Ag6Ba3Sn2Sr (R3m, no. 160) | ML-r²SCAN | permittivity at 633 nm (ε1): -3